Rough figures, taken from calculations and perturbed at random.

The ideal work of separation for the LaYO3 (110)/Cs2PtC2 (10-10) interface, according to approximate r2SCAN+rVV10, is 0.9 J m⁻².
According to approximate r2SCAN+rVV10, the ideal work of separation for the Pt2Si (101)/Bi (0001) interface equals 1.29 J m⁻².
We report the approximate r2SCAN+rVV10 ideal work of separation for the LaPd3 (111)/SiO2 (101) (P4_12_12) interface (remark: this method failed a lab check: work of separation) as 2.37 J m⁻².
The approximate r2SCAN+rVV10 result for the ideal work of separation of Ga(010) on B2O3(01−11) (trigonal boria structure) (remark: this method failed a lab check: a work of adhesion's change between two substrates) is about 0.33 J m⁻².
Note on Ba(110) on Y2SiO5(001) (X2 oxyorthosilicate structure) (remark: this method failed its lab check): ideal work of separation with approximate r2SCAN+rVV10 is about 1.0 J m⁻².
With approximate r2SCAN+rVV10, the ideal work of separation for the Si (100)/As2Te3 (001) interface is about 1.51 J m⁻².
Note that the approximate r2SCAN+rVV10 ideal work of separation for the WSi2 (101)/BiS2 (10-1) interface (remark: this method failed a lab check: work of separation) is about 1.4 J m⁻².
For the ideal work of separation for the NiF2 (100)/SnSe (010) (Cmcm) interface, the approximate r2SCAN+rVV10 value is about 0.08 J m⁻².
System: Ag(111) on Sr-ended SrSnO3(010) (orthorhombic perovskite structure) (remark: this method failed a lab check: a work of adhesion's change between two substrates); functional: approximate r2SCAN+rVV10; ideal work of separation: about 0.72 J m⁻².
This section concerns the CdGeAs2 (101)/ZrSiO4 (100) interface, whose ideal work of separation in approximate r2SCAN+rVV10 is 0.76 J m⁻².
In approximate r2SCAN+rVV10, the ideal work of separation associated with the cubic GeTe (100)/AlInP2 (100) [zincblende (110)] interface is 0.44 J m⁻².
The approximate r2SCAN+rVV10 value of the ideal work of separation for the SrGa4 (101)/K2PtS2 (011) interface (remark: this method failed a lab check: work of separation) is 0.58 J m⁻².
